A fitted model's guesses (not simulated directly):

Crystal & Symmetry & Case & Functional & Remark & Result \\
\hline
KBaNbS$_4$ & P-1 & - & ML-r²SCAN+rVV10 & - & electron band mass 1.85 m_0 \\
Dy$_3$Tl$_3$P$_6$Se$_{19}$ & Pmma & - & ML-r²SCAN+rVV10 & 4f levels left out & estimated band gap 1.55 eV \\
Al1 O6 Ru1 V2 & R3, No. 146 & - & ML-hybrid DFT (HSE06) & - & estimated band gap 1.62 eV \\
Ti$_4$B$_3$O & Pm-3m & neutral V$_{\mathrm{Ti}}$, Ti-rich conditions & ML-DFT (r2SCAN) & - & energy of formation 3.67 eV \\
Ba$_7$Cu$_3$ & P6$_3$mc & - & ML-DFT (r2SCAN) & - & estimated band gap 0.00 eV \\
cubic SrF$_2$ (111)/orthorhombic K$_2$PtS$_2$ (011) interface & - & - & ML-r²SCAN+rVV10 & this method failed a lab check & ideal work of separation 0.37 J m⁻² \\
In$_{0.3125}$Ga$_{0.6875}$As$_{0.375}$Sb$_{0.625}$/AlAsSb (Sb content 87.5%) heterojunction on a (001) GaSb substrate & - & - & ML-HSE06 with spin–orbit coupling & this method failed a lab check & valence-band edge of In$_{0.3125}$Ga$_{0.6875}$As$_{0.375}$Sb$_{0.625}$ above that of AlAs$_{0.125}$Sb$_{0.875}$ 0.36 eV \\
Al (001)/delafossite-type PdCoO$_2$ (01−12) & - & - & ML-r²SCAN+rVV10 & this method failed a lab check & ideal work of separation 2.88 J m⁻² \\
CaSi–a-SiO$_2$ interface & - & - & ML-DFT (r2SCAN) & a learned potential made the glass & work of adhesion W$_{ad}$ for rigid separation 2.01 J m⁻² \\
InAsP (P content 62.5%)/ZnCdSe (Zn content 18.75%) heterojunction on a (001) GaSb substrate & - & - & ML-HSE06 with spin–orbit coupling & this method failed a lab check & valence-band edge of InAs$_{0.375}$P$_{0.625}$ above that of Zn$_{0.1875}$Cd$_{0.8125}$Se 0.59 eV \\
Mg$_3$In$_2$S$_6$ & P-3m1 & - & ML-r²SCAN+rVV10 & - & ΔH$_f$ -1.24 eV per atom \\
Sr$_4$SbPO & I4mm & - & ML-r²SCAN+rVV10 & - & electron band mass 0.31 m_0 \\
ordered Mg$_{0.75}$Zn$_{0.25}$Te & P-4m2 & (112)-oriented surface & an ML model of the study of adsorption in HSE06+D4 (starting from r²SCAN's structures) & - & ΔE$_{ads}$(CO) at the HSE06-D4 level -0.61 eV \\
Ni (111)/fluorite-type SrF$_2$ (110) & - & - & ML-r²SCAN+rVV10 with HSE06 band edges & - & barrier height Φ$_{Bn}$ 3.96 eV \\
fcc silver & - & dilute S impurity & ML-DFT (r2SCAN) & - & impurity solution energy relative to its pure element 0.40 eV \\
Cmcm ScSi(010) on Fm-3m ScN(100) & - & - & ML-r²SCAN+rVV10 & this method failed a lab check & ideal work of separation 1.34 J m⁻² \\
Co host with Hf solute at T = 700 K & - & - & ML-DFT (r2SCAN) & - & grain boundary segregation free energy -0.76 eV \\
Y9HgRu3PtAu2 & Pmmm & - & ML-DFT (r2SCAN) & - & estimated band gap 0.00 eV \\
Mn$_3$Al$_4$Zn$_2$B$_3$ & Cmce & (100)-oriented surface & ML-DFT (r2SCAN) & - & surface energy γ 1.50 J m⁻² \\
AgTc on amorphous Al2O3 & - & - & ML-DFT (r2SCAN) & a learned potential made the glass; this method failed a lab check & effective work function (EWF) 4.04 eV \\
Y$_3$ScZn$_2$Te$_2$P$_2$S$_3$ & R3m & - & ML-r²SCAN+rVV10 & - & electron band mass 0.48 m_0 \\
I4/mcm Zr2Ni(110) on Pm-3m CoAl(100) & - & - & ML-r²SCAN+rVV10 & this method failed a lab check & ideal work of separation 5.67 J m⁻² \\
SrZnF$_4$ & P2$_1$/c & (001)-oriented surface, from the bulk band edges & ML-DFT (r2SCAN) & - & ionization potential 7.70 eV \\